Compound & Symmetry & Functional & Plasma frequency [eV] \\
\hline
RhIn$_{2}$Ga & P4$_{2}$/mnm, no. 136 & ML-r²SCAN & 3.35 \\
Sc2Cu3Ag6 & P-62m & ML-r²SCAN & 4.24 \\
Ga$_{7}$Si$_{4}$NiAg$_{8}$ & P$\bar{1}$, no. 2 & ML-r²SCAN & 4.69 \\
CuNiIn$_{2}$ & Cmcm, no. 63 & ML-r²SCAN & 6.16 \\
Nb$_{2}$Rh$_{3}$Sn & P$\bar{1}$, no. 2 & ML-r²SCAN & 2.79 \\
Ti6Al2Co3Cu & P-3m1 & ML-r²SCAN & 2.04 \\
Nb14WAl & P4/mmm & ML-r²SCAN & 5.53 \\
Ca$_{2}$RhGe & Amm2, no. 38 & ML-r²SCAN & 3.71 \\
La$_{2}$Al$_{8}$NiPt & P4mm, no. 99 & ML-r²SCAN & 4.10 \\
MnLaNi$_{2}$P$_{2}$ & P$\bar{3}$m1, no. 164 & ML-r²SCAN & 3.02 \\
VIn$_{2}$Ru$_{4}$W & Cmcm, no. 63 & ML-r²SCAN & 2.64 \\
TiFeNiRh & P3$_{1}$21, no. 152 & ML-r²SCAN & 3.28 \\